trigonal CTi₆Zn₂ (space group P3̄m1), (0001) face
functional: ML-DFT (r2SCAN)
work function: 4.32 eV

HfW3Cl10 (space group Pna21)
functional: ML-r²SCAN+rVV10
hole mass: 16.1 m_e

MgZnO2 (space group Pna21), (010) surface, from the bulk band edges
functional: ML-hybrid DFT (HSE06)
ionization energy: 7.09 eV

amorphous silicon aluminum zirconium oxynitride (Si₀.₄₁Al₀.₃₈Zr₀.₂₁O₀.₉₀₅N₀.₆₀₃)
functional: ML-r²SCAN with HSE06's shift
remark: a learned potential made the glass; this method failed a lab check
predicted Tauc gap: 3.92 eV